{"formula": "rhombohedral Sb", "sg": "R-3m, #166", "case": "dilute La dopant", "xc": "ML-r2SCAN+rVV10", "solution energy E_sol (elemental solute reference) [eV]": -1.26}
{"formula": "orthorhombic YLuO3(112) slab", "sg": "Pnma, #62", "case": "from the bulk band edges", "xc": "ML-r2SCAN", "ionization potential [eV]": 6.06}
{"formula": "non-crystalline Ba56Ni9N14H21 (1.809 g/cm3)", "xc": "ML-r2SCAN", "remark": "a learned potential made the glass", "static k value": 15.4}
{"formula": "triclinic ZnSc8SiS10", "sg": "P-1, #2", "xc": "ML-r2SCAN", "shear modulus of elasticity [GPa]": 51}
{"formula": "non-crystalline 40ZrO2·30SiO2·11.1Al2O3·18.9HfO2", "xc": "ML-r2SCAN+rVV10", "remark": "a learned potential made the glass", "formation energy [eV atom⁻¹]": -3.38}
{"formula": "orthorhombic MgBeTe2", "sg": "Pmn21, #31", "xc": "ML-HSE06", "predicted energy band gap [eV]": 2.71}
{"formula": "rhombohedral BiInGe2Te6", "sg": "R3, #146", "xc": "ML-r2SCAN+rVV10", "shear modulus of elasticity [GPa]": 13.9}
{"formula": "KLiZnS2", "sg": "C2/c", "case": "at 300 K", "xc": "ML-r2SCAN", "lattice thermal conductivity without isotope scattering [W m-1 K-1]": 1.82}
{"formula": "monolayer MoSi2N4 on PdTe2", "xc": "ML-r2SCAN+rVV10 with HSE06 band edges", "remark": "this method failed a lab check", "n-type Schottky barrier [eV]": 1.09}
{"formula": "orthorhombic Zr2Ta18Nb3Al3Pt3", "sg": "Amm2, #38", "xc": "ML-r2SCAN", "predicted energy band gap [eV]": 0.00}
{"formula": "Ag2MgSe2", "sg": "C2/m", "xc": "ML-DD-RSH-CAM with spin-orbit coupling", "predicted energy band gap [eV]": 1.49}
{"formula": "triclinic Li3WO4", "sg": "P-1, #2", "xc": "ML-r2SCAN", "predicted energy band gap [eV]": 0.94}
{"formula": "monoclinic MgWO4", "sg": "P2/c, #13", "case": "oxygen-site carbon, under the most favorable growth conditions for the defect", "xc": "ML-r2SCAN with HSE06 band edges", "remark": "further charges may be stable", "formation energy with the Fermi level at midgap [eV]": 3.75}
{"formula": "Ti3Au/a-HfSiO4 interface", "xc": "ML-r2SCAN", "remark": "a learned potential made the glass; this method failed a lab check", "effective work function of the metal on the dielectric [eV]": 4.00}
{"formula": "RuAl (110) on top of NaTaO3 (120)", "xc": "ML-r2SCAN+rVV10", "remark": "this method failed a lab check", "work of interfacial separation per unit area [J/m^2]": 1.06}
{"formula": "BaHfN2", "sg": "P4/nmm", "case": "C on N's site, in the growth that favours it most", "xc": "ML-r2SCAN with HSE06 band edges", "remark": "further charges may be stable", "formation energy with the Fermi level at midgap [eV]": 1.67}
{"formula": "rhombohedral TlGdSe2", "sg": "R-3m, #166", "xc": "ML-r2SCAN+rVV10 and PBEsol", "electronic contribution to the dielectric constant": 8.8}
{"formula": "tetragonal ZnPd2In2", "sg": "P4/nmm, #129", "case": "In_Pd–Pd_In double antisite, charge: 0", "xc": "ML-r2SCAN", "antisite pair formation energy (nearby sites) [eV]": 1.20}
{"formula": "non-crystalline 20.5Bi2O3·39.7SiO2·32.1WO3·7.7Ga2O3", "xc": "ML-r2SCAN+rVV10", "remark": "a learned potential made the glass", "elastic modulus [GPa]": 45.8}
{"formula": "monoclinic Ca10Be5Se12O3", "sg": "Cc, #9", "xc": "ML-r2SCAN+rVV10", "mean κ_lat at room temperature with no phonon–isotope scattering (r2SCAN phonon BTE) [W m-1 K-1]": 1.17}
{"formula": "Li3AuSe2", "sg": "Ibam", "case": "neutral Se vacancy, Se-rich", "xc": "ML-r2SCAN+rVV10", "formation energy E_f [eV]": 2.98}
{"formula": "BaWO4-II", "case": "oxygen-site nitrogen, under the most favorable growth conditions for the defect", "xc": "ML-r2SCAN with HSE06 band edges", "remark": "further charges may be stable", "formation energy with the Fermi level at midgap [eV]": 2.06}
{"formula": "tetragonal LaAlH6", "sg": "P42/ncm, #138", "xc": "ML-r2SCAN", "shear modulus of elasticity [GPa]": 42.1}
{"formula": "Sn0.09375Ge0.90625/ZnSe on a (001) GaAs substrate", "xc": "ML-HSE06 with spin–orbit coupling", "remark": "this method failed a lab check", "conduction band offset of ZnSe with respect to Ge0.90625Sn0.09375 [eV]": 0.16}
{"formula": "non-crystalline 46Y2O3·30.7MgO·23.4SiO2", "xc": "ML-r2SCAN+rVV10", "remark": "a learned potential made the glass", "elastic modulus [GPa]": 110}
{"formula": "monoclinic Cu2PaTe2Se", "sg": "C2/m, #12", "case": "protactinium-site nickel, under the most favorable growth conditions for the defect", "xc": "ML-r2SCAN with HSE06 band edges", "remark": "further charges may be stable", "formation energy with the Fermi level at midgap [eV]": 1.45}
{"formula": "Hf (0001) on top of KCl (110)", "xc": "ML-r2SCAN+rVV10", "remark": "this method failed a lab check", "work of interfacial separation per unit area [J/m^2]": 0.60}
{"formula": "Bi0.5La0.5AlO3/NaSbO3 on a (001) K0.5Ag0.5Ta0.25Nb0.75O3 substrate", "xc": "an ML model of a dielectric-dependent hybrid with spin–orbit coupling", "remark": "this method failed a lab check", "conduction band offset of NaSbO3 with respect to La0.5Bi0.5AlO3 [eV]": -2.03}
{"formula": "non-crystalline 35.1La2O3·60.8SiO2·4.1TiO2", "xc": "an ML model of a learned potential", "density [g/cc]": 4.68}
{"formula": "orthorhombic Zr2TiCo3", "sg": "Imma, #74", "xc": "ML-r2SCAN", "bulk modulus B [GPa]": 146}
{"formula": "tetragonal CsNa2PSe4", "sg": "P-421c, #114", "xc": "ML-r2SCAN+rVV10", "E_f [eV atom⁻¹]": -0.95}
{"formula": "Co in Mo at 500 K", "xc": "ML-r2SCAN", "grain boundary segregation free energy [eV]": -1.07}